{"formula": "CoPt(100) [P4/mmm] deposited on HfO2(111) [Fm-3m]", "xc": "ML-r²SCAN+rVV10 with HSE06 band edges", "remark": "this method failed a lab check", "φBn [eV]": 1.90}